{"formula": "Ba₂UZrO₆", "sg": "C2/m", "xc": "ML-r²SCAN+U", "modulus of elasticity in shear [GPa]": 56}
{"formula": "potassium hexatitanate", "sg": "C2/m", "xc": "ML-r2SCAN", "modulus of elasticity in shear [GPa]": 57}
{"formula": "NpS₃Sb₄", "sg": "Pm", "xc": "ML-PBEsol", "modulus of elasticity in shear [GPa]": 18}
{"formula": "Nb₃Co₄Si₄", "sg": "Immm", "xc": "ML-r2SCAN", "modulus of elasticity in shear [GPa]": 132}
{"formula": "Sc4SiNiSe", "sg": "I4/mmm", "xc": "ML-r2SCAN", "modulus of elasticity in shear [GPa]": 47}
{"formula": "TaNb3Sb4S14", "sg": "Imm2", "xc": "ML-r²SCAN+rVV10", "modulus of elasticity in shear [GPa]": 23}
{"formula": "Zr₅Rh₄Zn", "sg": "P23", "xc": "ML-r2SCAN", "modulus of elasticity in shear [GPa]": 33}
{"formula": "Hf₃Bi₇Pd₃₅C₂₃", "sg": "Pna2₁", "xc": "ML-r2SCAN", "modulus of elasticity in shear [GPa]": 42}